Surrogate-model predictions for materials that may not exist (not simulated directly):

Crystal & Functional & Interfacial energy [J/m2] \\
\hline
Hf on top of Ge (110) & ML-DFT (r2SCAN) & -0.90 \\
MoSi2 on InGaP2(001) & ML-DFT (r2SCAN) & 1.72 \\
Ni on top of Ge (110) & ML-DFT (r2SCAN) & 0.28 \\
Lu3Si5 on ZnTe(001) & ML-DFT (r2SCAN) & 0.15 \\
HfRh3 on Ge(001) & ML-DFT (r2SCAN) & 0.22 \\
Nb$_{5}$Te$_{4}$ on top of GaN (0001) & ML-DFT (r2SCAN) & 1.19 \\
Ta$_{3}$B$_{4}$ on top of AlAs (001) & ML-DFT (r2SCAN) & 1.89 \\
IrSn on β-Ga2O3(001) & ML-DFT (r2SCAN) & 1.33 \\
HfGe on top of InGaP$_{2}$ (110) & ML-DFT (r2SCAN) & 0.44 \\
TiC on top of GaN (000$\bar{1}$) & ML-DFT (r2SCAN) & -0.61 \\
EuSi$_{2}$ on top of Si (111), with Pt segregated at the interface & ML-DFT (r2SCAN) & -0.06 \\
Pd$_{3}$B on top of GaN (000$\bar{1}$) & ML-DFT (r2SCAN) & 1.33 \\
YPd$_{3}$ on top of SiGe (110) & ML-DFT (r2SCAN) & 0.03 \\
ScIr on top of InGaAs$_{2}$ (001) & ML-DFT (r2SCAN) & 0.45 \\
Gd on top of diamond (100) & ML-DFT (r2SCAN) & 2.11 \\
Zr2Ga on GaN(0001) & ML-DFT (r2SCAN) & -1.28 \\